Estimates for ideal, clean interfaces

ML-predicted r²SCAN+rVV10 predicts that a TiO(20-1) (C2/m)/Ag(100) (Fm-3m) junction has an interfacial work of separation of 2.04 J m-2.
ML-predicted r²SCAN+rVV10 predicts that a Nb3Sn(100) (Pm-3n)/Ag(111) (Fm-3m) junction has an interfacial work of separation of 2.3 J m-2.
ML-predicted r²SCAN+rVV10 gives Pm-3m ScPt(110) on Fm-3m NiSi2(111) an interfacial work of separation of 2.85 J m-2.
ML-predicted r²SCAN+rVV10 predicts that an YMg(110) (Pm-3m)/RuTe2(100) (Pa-3) junction (remark: this method failed a lab check: work of separation) has an interfacial work of separation of 2.31 J m-2.
ML-predicted r²SCAN+rVV10 predicts that Fm-3m LiCl(100) on Fm-3m KF(100) has an interfacial work of separation of 0.34 J m-2.
ML-predicted r²SCAN+rVV10 gives a SiO2(01-11) (P3221)/Ca3SnO(110) (Pm-3m) junction an interfacial work of separation of 2.38 J m-2.
ML-predicted r²SCAN+rVV10 predicts that cubic perovskite-type SrVO3(110) covered by In(101) (remark: this method has passed no lab check, and failed one on pairs that react) has an interfacial work of separation of 0.65 J m-2.
ML-predicted r²SCAN+rVV10 predicts that a GaP(100) (F-43m)/YScO3(100) (Pnma) junction has an interfacial work of separation of 1.13 J m-2.
ML-predicted r²SCAN+rVV10 predicts that Fm-3m Rh2P(110) on Pmmn Cu3Al(001) has an interfacial work of separation of 2.84 J m-2.
ML-predicted r²SCAN+rVV10 predicts that a MnPt(110) (P4/mmm)/Bi2O2Te(101) (I4/mmm) junction (remark: this method failed a lab check: work of separation) has an interfacial work of separation of 1.39 J m-2.
ML-predicted r²SCAN+rVV10 gives a MgAu(110) (Pm-3m)/LuNbO4(110) (C2/c) junction (remark: this method failed a lab check: work of separation) an interfacial work of separation of 1.39 J m-2.
ML-predicted r²SCAN+rVV10 predicts that a W(100) (Im-3m)/HoMg(100) (Pm-3m) junction has an interfacial work of separation of 3.53 J m-2.
ML-predicted r²SCAN+rVV10 predicts that a TaGe2(0001) (P6222)/SrSn2As2(0001) (R-3m) junction has an interfacial work of separation of 1.18 J m-2.
ML-predicted r²SCAN+rVV10 gives P63/mcm Zr5Ge3(10-10) on I-42d CuGaSe2(110) (remark: this method failed a lab check: work of separation) an interfacial work of separation of 2.51 J m-2.
ML-predicted r²SCAN+rVV10 gives a ThO2(111) (Fm-3m)/ScAlN2(010) (Pmc21) [wurtzite (10-10)] junction an interfacial work of separation of 1.22 J m-2.
ML-predicted r²SCAN+rVV10 predicts that YB-terminated aluminium diboride-type YB2(11−21) covered by Sb(0001) (remark: this method has passed no lab check, and failed one on pairs that react) has an interfacial work of separation of 0.91 J m-2.
ML-predicted r²SCAN+rVV10 predicts that a Pd3B(110) (Pnma)/RuAl(100) (Pm-3m) junction has an interfacial work of separation of 4.45 J m-2.
ML-predicted r²SCAN+rVV10 predicts that a GaN(110) (F-43m)/Ag2SiS3(001) (P21/c) junction has an interfacial work of separation of 0.67 J m-2.
ML-predicted r²SCAN+rVV10 gives α-MoB-type MoB(112) covered by Ca(111) (remark: this method has passed no lab check, and failed one on pairs that react) an interfacial work of separation of 2.74 J m-2.
ML-predicted r²SCAN+rVV10 predicts that a TaP(001) (I41md)/ZnO(10-10) (P63mc) junction (remark: this method failed a lab check: work of separation) has an interfacial work of separation of 2.94 J m-2.
ML-predicted r²SCAN+rVV10 predicts that F-43m GaAs(110) on P63/mmc Zr2N2S(0001) has an interfacial work of separation of 0.57 J m-2.
ML-predicted r²SCAN+rVV10 gives P42/mnm MoO2(001) on I-42m NiSi3P4(102) (remark: this method failed a lab check: work of separation) an interfacial work of separation of 1.32 J m-2.
ML-predicted r²SCAN+rVV10 gives a MoP(10-11) (P-6m2)/Ga2Se3(010) (Cc) junction (remark: this method failed a lab check: work of separation) an interfacial work of separation of 1.86 J m-2.
ML-predicted r²SCAN+rVV10 predicts that Pm-3n Mo3Ge(100) on F-43m BeS(100) (remark: this method failed a lab check: work of separation) has an interfacial work of separation of 2.44 J m-2.
ML-predicted r²SCAN+rVV10 predicts that a TiTe2(0001) (P-3m1)/WS2(0001) (P63/mmc) junction (remark: this method failed a lab check: work of separation) has an interfacial work of separation of 0.27 J m-2.
ML-predicted r²SCAN+rVV10 gives a BN(0001) (P63/mmc)/Bi2Se3(0001) (R-3m) junction an interfacial work of separation of 0.28 J m-2.
ML-predicted r²SCAN+rVV10 gives a Pt2Ge3(100) (Pnma)/V2O5(001) (P21/m) junction (remark: this method failed a lab check: work of separation) an interfacial work of separation of 1.66 J m-2.
ML-predicted r²SCAN+rVV10 gives a SbI3(01-12) (R-3)/Ba2ZrO4(110) (I4/mmm) junction an interfacial work of separation of 0.64 J m-2.
ML-predicted r²SCAN+rVV10 gives a TiH2(101) (I4/mmm)/TiSi2(001) (Cmcm) junction an interfacial work of separation of 2.39 J m-2.
ML-predicted r²SCAN+rVV10 gives a NiMnSb(110) (F-43m)/SnF4(001) (I4/mmm) junction (remark: this method failed a lab check: work of separation) an interfacial work of separation of 1.03 J m-2.
ML-predicted r²SCAN+rVV10 predicts that Ru-terminated caesium chloride-type RuSi(111) covered by Ni(001) (remark: this method has passed no lab check, and failed one on pairs that react) has an interfacial work of separation of 3.92 J m-2.
ML-predicted r²SCAN+rVV10 predicts that a NbGa3(112) (I4/mmm)/TaN(10-11) (P-6m2) junction has an interfacial work of separation of 3.6 J m-2.